ML-r²SCAN predicts that titanium sodium oxide glass (Ti0.83Na0.17O1.745) (remark: a learned potential made the glass) has an ε_s of 27.